Machine-learning estimates, not calculations

film of rhombohedral perovskite LaCuO3 (11-20) on cubic silicon (110); ML-r2SCAN+rVV10 (remark: this method failed a lab check: work of separation); interfacial work of separation: 4.53 J/m^2
film of tetragonal FeNi (001) on hexagonal Ti2GaC (0001); ML-r2SCAN+rVV10; interfacial work of separation: 4.16 J/m^2
film of rhombohedral copper aluminum oxide (01-12) on PuBr3-type dysprosium chloride (010); ML-r2SCAN+rVV10; interfacial work of separation: 0.36 J/m^2
film of tetragonal molybdenum disilicide (110) on cubic lanthanum monotelluride (100); ML-r2SCAN+rVV10; interfacial work of separation: 1.73 J/m^2
P63/mmc LiNbO2(0001) on Pmc21 ScAlN2(100) [wurtzite (11-20)]; ML-r2SCAN+rVV10; interfacial work of separation: 1.61 J/m^2
film of orthorhombic Pt2Ge3 (100) on hexagonal yttrium diboride (10-11); ML-r2SCAN+rVV10; interfacial work of separation: 2.79 J/m^2
Fd-3m Bi2Ir2O7(100) on I41md NbP(001); ML-r2SCAN+rVV10; interfacial work of separation: 3.8 J/m^2
nickel (111) on a titanium dioxide (001) (brookite structure) substrate; ML-r2SCAN+rVV10 (remark: this method failed a lab check: a work of adhesion's change between two substrates); interfacial work of separation: 1.4 J/m^2
film of monoclinic CuAl (001) on tetragonal V3B2 (110); ML-r2SCAN+rVV10; interfacial work of separation: 4.08 J/m^2
Fm-3m CoSi2(110) on Cmmm Nb5B6(010); ML-r2SCAN+rVV10; interfacial work of separation: 4.28 J/m^2
I4/mmm In(101) on Pm-3m TiRu(110); ML-r2SCAN+rVV10; interfacial work of separation: 2.82 J/m^2
Cmcm Zr3AlN(001) on Pm-3m ZrRh3(110); ML-r2SCAN+rVV10; interfacial work of separation: 4.66 J/m^2
Pm-3m RuAl(100) on P2/c MgWO4(010); ML-r2SCAN+rVV10 (remark: this method failed a lab check: work of separation); interfacial work of separation: 1.32 J/m^2
Pbcn W2C(101) on P63/mmc Nb2AlC(10-10); ML-r2SCAN+rVV10; interfacial work of separation: 4.29 J/m^2
P-3m1 SrZn2As2(10-11) on P4mm PbTiO3(100); ML-r2SCAN+rVV10; interfacial work of separation: 1.12 J/m^2
film of cubic Cu3Au (111) on WC-type zirconium monotelluride (10-11); ML-r2SCAN+rVV10; interfacial work of separation: 2.36 J/m^2